Machine-learning estimates, not calculations

monoclinic HfO2 (P21/c), Ni replacing a Hf atom paired with S on the O site; estimated HSE06; binding energy (positive if they attract) (Ni_Hf(0) + S_O(+2) → Ni_Hf–S_O(+2)) 3.96 eV
4H-SiC, Sb_Si substitution paired with titanium in place of one silicon atom; ML-predicted HSE06; binding energy (positive if they attract) (between neutral defects) 0.61 eV